Values estimated by a neural network for real and hypothetical materials (not calculations):

With ML-r2SCAN, we obtain for NdTcO5 (space group I41/amd) a Young's modulus of 58 GPa.